Mn-Ir-Ga compound Mn4Ir7Ga6 in No. 229, (411) slab by an ML model of the study of adsorption in HSE06+D4 (starting from r²SCAN's structures) -> S adsorption energy (HSE06+D4) -2.14 eV
NaSb(BO3)2 in R-3, (0001) surface by ML-r²SCAN -> valence band maximum below the vacuum level 5.53 eV
WB/4H-SiC(0001) by ML-r²SCAN with HSE06 band edges (remark: this method failed a lab check) -> n-type SBH 1.40 eV
CaZrSi2O7 in C2, Li on Ca's site by ML-HSE (remark: further charges may be stable) -> (0/−) CTL above the VBM 0.81 eV
a-Se52Ga20Ge16Si12 by ML-r²SCAN+D3 (remark: a learned potential made the glass) -> predicted E_gap (excl. tail states) 1.77 eV
Ir host with Sc solute at T = 500 K by ML-r²SCAN -> grain boundary segregation free energy -0.64 eV
LaCu2BiMoO7 in No. 14 by ML-r²SCAN -> electron effective mass 1.77 m₀
monoclinic LaVO4, Ta dopant on a vanadium site, under the most favorable growth conditions for the defect by ML-r²SCAN with HSE06 band edges (remark: further charges may be stable) -> defect formation enthalpy with the Fermi energy at midgap 0.76 eV
antiperovskite Co3InN by ML-r²SCAN -> formation energy per atom -0.01 eV per atom
Sr4Ca4Ti3Ge5O24(011) slab in No. 1 by ML-r²SCAN -> E_surf 1.25 J m⁻²
a-Al2O3–HfO2–Lu2O3–SiO2 (37.1 mol% Al2O3, 31.8 mol% HfO2, 14.4 mol% Lu2O3, 16.7 mol% SiO2) by ML-r²SCAN+rVV10 (remark: a learned potential made the glass) -> energy of formation -3.41 eV per atom
LaPb3 on c-BN(001) by ML-r²SCAN with HSE06 band edges (remark: this method failed a lab check) -> n-type SBH 3.69 eV
Ti43Fe26B25Ta6 amorphous alloy by ML-r²SCAN (remark: a learned potential made the glass) -> energy of formation -0.19 eV per atom
a-ZrO2–GeO2–La2O3 (44.7 mol% ZrO2, 43.6 mol% GeO2, 11.7 mol% La2O3) by ML-r²SCAN+rVV10 (remark: a learned potential made the glass) -> energy of formation -2.95 eV per atom
Fe2Co4SnGe (iron cobalt tin germanide) in No. 166 by ML-r²SCAN -> modulus of rigidity 95 GPa
OsAl2(001) covered by HfN(100) by ML-r²SCAN+rVV10 (remark: this method failed a lab check) -> separation work 2.67 J m⁻²
In2SiTe in No. 122 by ML-HSE -> predicted Eg 1.08 eV
Ta host with W solute at T = 650 K by ML-r²SCAN -> grain boundary segregation free energy -0.13 eV
La3RuGe (lanthanum ruthenium germanide) in No. 6, (101) slab by ML-r²SCAN -> E_surf 0.76 J m⁻²
Ca-Pt-Zn compound Ca2Pt4Zn5 in No. 69 by ML-r²SCAN -> room-temperature resistivity 22.8 uOhm cm
Ca2La2O5 (calcium lanthanum oxide) in No. 14 by ML-evGW0 -> predicted Eg 5.88 eV
K2RbPaF8 (potassium rubidium protactinium fluoride) in No. 119 by ML-r²SCAN -> formation energy per atom -3.68 eV per atom
W3Ni in Pm-3n, (100) surface by ML-GGA-PBEsol -> workfunction 4.65 eV
BiNiNbO5 in P-1 by ML-HSE -> predicted Eg 3.94 eV
Y4Sc6As5PS3(001) slab in No. 12 by ML-r²SCAN -> workfunction 3.30 eV
Xe(100)/SiC(111)B (F-43m) junction by ML-r²SCAN+rVV10 with HSE06 band edges -> valence band lineup (film measured from the substrate) -2.51 eV
Ta-W compound Ta3W in No. 129, (110) slab by ML-r²SCAN -> E_surf 2.80 J m⁻²
Sr2PF(111) slab in No. 227, from the bulk band edges by ML-r²SCAN -> valence band maximum below the vacuum level 2.74 eV
CoGe(100) on AgCuS(100) by ML-r²SCAN+rVV10 with HSE06 band edges (remark: this method failed a lab check) -> n-type SBH 0.66 eV
AlAs in P63mc, As and Al on each other's sites, charge: 0 by ML-r²SCAN -> formation energy of a close antisite pair 3.44 eV
TaCoP2 in P63/mmc by ML-r²SCAN -> modulus of rigidity 121 GPa
ZrO2 in P21/c, interstitial O, in the growth that favours it most by ML-r²SCAN with HSE06 band edges (remark: further charges may be stable) -> defect formation enthalpy with the Fermi energy at midgap 2.11 eV